Surrogate-model predictions

formula; functional; work of separation [J/m²]
Fm-3m VN(100) on Fm-3m ScSe(100); surrogate r2SCAN+rVV10; 1.18